At the ML-r²SCAN with HSE06 band edges level, antisite aluminum on the calcium sublattice in Al2 B2 Ca1 O7 (R-3c) (remark: further charges may be stable) shows a transition level above valence band (0/-1) of 5.61 eV.